Predictions of a model fitted to DFT for materials that may not exist (not calculations).

According to ML-r²SCAN+rVV10, the (10-1) surface of Cs2PaNp2S6 [C2/m] (from the bulk band edges) has an E_vac − E_VBM of 3.1 eV.